Machine-learning estimates, not calculations

Crystal, Symmetry, Case, Functional, Result
4H-SiC, P63mc, Mg on Si's site next to Si on C's site, surrogate HSE06, complex binding energy with E_F at mid-gap 0.3 eV
orthorhombic Si2N2O, -, As on Si's site next to P on O's site, ML-HSE06, association energy for As_Si(-1) + P_O(-1) → As_Si–P_O(-2) 0.38 eV
monoclinic HfO2, -, Sc occupying one Hf site adjacent to Be substituting for Hf, ML-estimated HSE06, neutral complex dissociation energy 1.09 eV
wurtzite BeO, -, first-neighbour pair formed by O at an interstitial site and Zn on the Be sublattice, ML-predicted HSE06, binding energy (positive if they attract) (between neutral defects) 0.25 eV